None of the values below was calculated or measured; each is a machine-learned estimate of what the named method would yield. Some random noise has been added.

With the estimated HSE06 functional, the neutral-interstitial binding energy for a vacant site bordered by four Sb in substitutional positions in diamond cubic Si with an interstitial nitrogen atom attached works out to 0.8 eV.
Note that the estimated HSE06 binding energy of the complex (energy released on pairing) for neutral pair from neutral constituents for a pair made of sodium in an interstitial position and oxygen in an interstitial position in fluorite calcium fluoride is 4.7 eV.
Next is S_O-In_Sc in C-type O3Sc2, where estimated HSE06 puts the binding energy (positive if they attract) (between neutral defects) at 0.6 eV.
For reference, the estimated HSE06 binding energy E_b (energy cost of separating the pair) for neutral defects for Mg on Si's site next to interstitial Sc in zinc-blende SiGe (F-43m, an ordered alloy) is about 2.28 eV.
For W-terminated tungsten carbide-type WC(0001) coated with Os(0001), with 6.8e14 oxygen atoms per square centimetre at the boundary (remark: this method has passed no lab check, and failed one on pairs that react), the relaxed film-substrate work of separation at the estimated r2SCAN+rVV10 level of theory is about 2.2 J m⁻².
